| Compound | Symmetry | System | Functional | Remark | Result |
|---|---|---|---|---|---|
| rock salt-type KCl(110)–Zn(0001) interface | - | - | ML-r²SCAN+rVV10 with HSE06 band edges | - | E_c − E_F at the interface 2.80 eV |
| In | I4/mmm | dilute Y solute | ML-DFT-r2SCAN | - | ΔH_sol (elemental solute reference) -1.50 eV |
| amorphous Ga5Ge28As3Te20Se44 | - | - | ML-r²SCAN+D3 | a learned potential made the glass | formation energy per atom -0.14 eV atom⁻¹ |
| La2PtRh3 | Fm-3m | - | ML-DFT-r2SCAN | - | direction-averaged coefficient of linear thermal expansion (CLTE) at 300 K 10.5 ×10⁻⁶ K⁻¹ |
| Gd4CdPd2WAu | Pmm2 | - | ML-DFT-r2SCAN | - | bare plasma frequency ω_pl 2.92 eV |
| Tb2Ir2Ga | C2/c | (11-2) surface | ML-RPBE | - | ΔE_N (RPBE) -0.46 eV |
| P213 CoSi(110) on F-43m ScPdSb(110) | - | - | ML-r²SCAN+rVV10 | this method failed a lab check | work of separation W_sep 2.40 J/m² |
| Ga4SnS7 | Pmn21 | point defect Se_{S} | an ML model of the study of a defect (r²SCAN+rVV10, against HSE06's band edges, with one trapped carrier's self-interaction removed) | further charges may be stable | defect formation energy (DFE) with E_F at the center of the band gap, under defect-favoring growth conditions 0.08 eV |
| AcSr2Ca2Cu2TaO10 | Cm | - | ML-r²SCAN+U, with HSE06's ε∞ | - | static dielectric constant 23.0 |
| Pb2Bi2O7 | Ima2 | - | ML-DFT-r2SCAN | - | static dielectric constant 37.7 |
| amorphous Ga23As40S37 | - | - | ML-r²SCAN+rVV10 | a learned potential made the glass | dens. 3.95 g/cm3 |
| Ba4NiMoO8 | P42/nbc | - | ML-DFT-HSE06 | - | ε_∞ 4.37 |